# Output of a DFT surrogate (not first-principles results)

With ML-DFT-r2SCAN, we obtain for the neutral Va$_\text{Ga}$ defect in ScIrGa in Pnma (Ga-rich regime) a formation energy of 2.38 eV.
With ML-r2SCAN+D3, we obtain for amorphous Si8Ge5S87 (remark: a learned potential made the glass) a formation energy of -0.15 eV/atom.
Calculations on GdTiO$_{3}$(130) surface in Cmcm with ML-DFT-r2SCAN yield a surface energy of 1.12 J/m².
Calculations on the Va$_\text{Sb}$ defect in Li$_{3}$LaSb$_{2}$ in P$\bar{3}$m1 with ML-DD-RSH-CAM (remark: further charges may be stable) yield a transition level above valence band (+1/0) of 0.22 eV.
Calculations on Er3O4Cl in Cmcm with ML-r2SCAN+U yield an electron effective mass of 0.45 electron masses.
Calculations on VFeCo$_{8}$Pd$_{6}$ in I$\bar{4}$m2 with ML-DFT-r2SCAN yield a plasma frequency of 4.33 eV.
Calculations on LaPb$_{3}$ deposited on AlN(0001) with ML-r2SCAN with HSE06 band edges (remark: this method failed a lab check) yield an electron barrier of 2.32 eV.
Calculations on the P$_\text{i}$ defect in GaP in P6$_{3}$mc with ML-DFT-HSE06 (remark: further charges may be stable) yield a transition level above valence band (0/-1) of 1.16 eV.